Rough figures, taken from calculations and perturbed at random.

The value we adopt for the approximate PBE0 charge-state transition level (0/+1) referenced to the VBM of the yttrium–vacancy complex (Y_{Al}–V_{Al}) in wurtzite AlN (P63mc) (remark: Y_Al–v_Al(+1) can rearrange into a lower defect; Y_Al–v_Al can rearrange into a lower defect; the host may rearrange around Y_Al–v_Al(+1)) is 1.9 eV.
At the approximate HSE level, the metastable charge-state transition level (0/+1) under the CBM for the gallium–oxygen complex (Ga_{Zn}–O_{i}) in indium gallium zinc oxide InGaZnO4 (P2/m, modeled as an ordered alloy) is about 0.2 eV.
The interfacial segregation energy (Ge bulk reference) that approximate HSE assigns to Bi substituting for Ge or Si at the Ge/Si(001) heterointerface (at a coverage of 1.69 × 10¹⁴ atoms cm⁻²) is about -0.06 eV.
The short answer is that the approximate HSE charge-state transition level (0/+1) referenced to the VBM for the yttrium–yttrium complex (Y_{La}–Y_{La}) in A-type La2O3 is 0.77 eV.
In approximate HSE, the charge-state transition level (-1/0) under the CBM associated with a selenium–tungsten divacancy (V_{Se}–V_{W}) in 2H-WSe2 (P63/mmc) (remark: a lower state of v_Se–v_W(-1) may be missing) is about 0.29 eV.
Note that the approximate HSE segregation energy from bulk InP for Sb_As or Sb_P at the In0.5Ga0.5As/InP(001) interface (at a coverage of 1.43 × 10¹⁴ atoms cm⁻²) is about 0.0 eV.
The approximate r²SCAN functional places the transfer energy from bulk Si to bulk Si0.75Ge0.25 for Br as an interstitial at the interface of Si0.75Ge0.25 on Si(001) (1.69×10¹⁴ per cm²) (remark: the alloy is an ordered stand-in) at -0.15 eV.
In approximate r²SCAN, the interfacial segregation energy (Si bulk reference) associated with As in place of Ge or Si at the interface of Si0.5Ge0.5 on Si(111) (0.65×10¹⁴ per cm²) (remark: the alloy is an ordered stand-in) is 0.0 eV.
We report the approximate r2SCAN+rVV10 unrelaxed interfacial cleavage energy for monolayer GeSe contacted by ZrSiTe as 0.3 J/m².
Estimated E_bind (isolated defects minus complex) for Ca_{Al}^{-1} + V_{Al}^{-3} -> (Ca_{Al}-V_{Al})^{-4} for the calcium–vacancy complex (Ca_{Al}–V_{Al}) in α-Al2O3 (R-3c) (remark: Ca_Al–v_Al(-4) may not be converged; Ca_Al–v_Al can rearrange into a lower defect; v_Al can rearrange into a lower defect) (approximate r²SCAN): about -0.29 eV.
Approximate r2SCAN+rVV10 with HSE06 band edges puts the p-type Schottky barrier height for the Nb (110) (Im-3m)/HfSiO4 (110) (I41/amd) interface (remark: this method failed a lab check: a barrier's change between two metals on one substrate) at about 5.4 eV.
As for migration of the Re_{Ta}–V_{Ta} pair in bcc Ta (Im-3m), the dopant–vacancy binding energy (positive for a bound pair) with approximate r²SCAN comes out at 0.3 eV.
For the copper–indium complex (Cu_{Ga}–In_{Ga}) in zincblende GaAs, the minimum computed energy of the pair at 5.67 Å relative to the pair at its shortest separation (total charge -2) at the approximate r²SCAN level of theory is 0.05 eV.
[approximate r²SCAN] The interfacial segregation energy (Si bulk reference) for N_Ge or N_Si at the Si0.5Ge0.5/Si(110) interface (at a coverage of 1.19 × 10¹⁴ atoms cm⁻²) (remark: another sort of site lies lower; the alloy is an ordered stand-in) is about -0.08 eV.
Here the electron Schottky barrier shift ΔφBn for As for Si in plane 1 (site 1, with 2 Ge and 2 Si as neighbours) at a contact of amorphous Ti0.33(Si,Ge)0.67 on Si0.5Ge0.5, sample 2 is given by approximate HSE06+SOC as about -0.23 eV.
